Compound  Space group  Case  Theory  Remark  Result
Mn₁₂Al₁₆NiPd₃  Pc, monoclinic  -  ML-DFT (r2SCAN)  -  ΔHf -0.38 eV per atom
Ba2NiCdTe5  P3m1  -  ML-hybrid DFT (HSE06)  -  predicted bandgap energy 0.00 eV
K₆AcY₂Bi₃Te₁₂  P2₁/c, monoclinic  -  ML-hybrid DFT (HSE06)  -  predicted bandgap energy 2.04 eV
1L PtS₂/Ta(100) interface  -  -  ML-r2SCAN+rVV10 with HSE06 band edges  this method failed a lab check  n-SBH 2.07 eV
TaPt5  C2/m  -  ML-hybrid DFT (HSE06)  -  predicted bandgap energy 0.00 eV
Tm₃Cr₃B₁₃P  P2, monoclinic  -  ML-DFT (r2SCAN)  -  isotopically pure average lattice thermal conductivity at room temperature (r2SCAN, BTE) 26.0 W m⁻¹ K⁻¹
KHI₂  Immm, orthorhombic  (001) facet  ML-DFT (r2SCAN)  -  ionization potential (IP) 6.39 eV
Zr-terminated SrZrO₃(010) covered by Bi(0001)  -  -  ML-r2SCAN+rVV10  this method failed a lab check  work of interfacial separation per unit area 0.43 J m⁻²